1. Ti6MgZr in P4/mmm: ML-r2SCAN mean sound speed 3.31 km/s
2. Ti₅Rh₄Au in #43: ML-r2SCAN mean sound speed 2.85 km/s